{"formula": "SrCoZnP", "sg": "P4/nmm", "xc": "ML-r²SCAN+rVV10", "plasma frequency [eV]": 4.74}